These calculated values have been blurred a little, so none is exact.

Density functional theory with approximate DFT-HSE06 puts the binding energy (positive if they attract) (between neutral defects) for Hf on Al's site next to Zr on Al's site in wurtzite AlN (P63mc) at 0.84 eV.
For reference, the approximate DFT-HSE06 binding energy (positive if they attract) (between neutral defects) for a titanium–silicon defect pair (Ti_Ga–Si_Ga) in beta-Ga2O3 (No. 12) is -0.33 eV.
The approximate DFT-HSE06 binding energy (positive if they attract) (between neutral defects) for Re on W's site next to a vacancy of Se in 2H-WSe2 (P63/mmc) (remark: the donor level of Re_W is probably too deep) is 0.9 eV.
If you need the binding energy (positive if they attract) (between neutral defects) for an aluminum–aluminum defect pair (Al_Zr–Al_Zr) in hafnium zirconium oxide (HfZrO4) (No. 7, ordered arrangement of the alloy atoms) (remark: the host may rearrange around Al_Zr–Al_Zr(0)), approximate DFT-HSE06 gives 1.13 eV.
The binding energy (positive if they attract) (between neutral defects) obtained with approximate DFT-HSE06 for Al on Mg's site next to Li on Mg's site in MgO (Fm-3m) is 6.93 eV.
Within approximate DFT-HSE06, the binding energy (positive if they attract) (between neutral defects) for a zinc–tellurium defect pair (Zn_Si–Te_Si) in diamond cubic Si (No. 227) comes to about 3.3 eV.
Approximate DFT-HSE06 puts the binding energy (positive if they attract) (between neutral defects) for an oxygen–niobium defect pair (O_i–Nb_Hf) in monoclinic HfO2 (No. 14) at 0.7 eV.
For reference, the approximate DFT-HSE06 binding energy (positive if they attract) (between neutral defects) for an oxygen–silicon defect pair (O_i–Si_Ga) in indium gallium zinc oxide (InGaZnO4) (No. 10, ordered arrangement of the alloy atoms) is about 0.8 eV.
For reference, the approximate DFT-HSE06 binding energy (positive if they attract) (between neutral defects) for Al on Si's site next to Se on Si's site in diamond cubic Si (Fd-3m) is about 2.59 eV.
The approximate DFT-HSE06 value of the binding energy (positive if they attract) (between neutral defects) for F on C's site next to Ga on Si's site in 4H-SiC (P63mc) is about 4.0 eV.
Approximate DFT-HSE06 predicts the binding energy (positive if they attract) (between neutral defects) for an yttrium–germanium defect pair (Y_Al–Ge_Al) in corundum (Al2O3) to be about 0.19 eV.
In approximate DFT-HSE06, the binding energy (positive if they attract) (between neutral defects) associated with a hydrogen–yttrium defect pair (H_i–Y_Hf) in ferroelectric orthorhombic HfO2 is 5.2 eV.
With the approximate DFT-HSE06 functional, the binding energy (positive if they attract) (between neutral defects) for Sn on Hf's site next to interstitial N in monoclinic HfO2 (P21/c) (remark: N_i can rearrange into a lower defect) works out to about 0.02 eV.
[approximate DFT-HSE06] The binding energy (positive if they attract) (between neutral defects) for Sc on Hf's site next to Sr on Hf's site in HfO2 (Pca21) is 0.9 eV.
System: a germanium–gallium defect pair (Ge_In–Ga_In) in c-In2O3; functional: approximate DFT-HSE06; binding energy (positive if they attract) (between neutral defects): about -0.40 eV.
With approximate DFT-HSE06, the binding energy (positive if they attract) (between neutral defects) for a vacancy–yttrium defect pair (Vac_O–Y_La) in A-La2O3 is -0.40 eV.
For S on As's site next to a vacancy of As in CuAu-I ordered InGaAs2 (P-4m2, an ordered alloy), we find the approximate DFT-HSE06 binding energy (positive if they attract) (between neutral defects) to be about 0.1 eV.
